Machine-learning estimates, not calculations

crystal	system	functional	migration barrier [eV]
4H-SiC	vacancy-mediated Sn_C (V_C partner) in the -2 charge state	surrogate HSE06	4.59